Machine-learning estimates, not calculations

Calculations on Fdd2 Au2O3(010) on Pnna SnWO4(010) with ML-predicted r2SCAN+rVV10 yield an ideal work of separation of 1.14 J/m^2.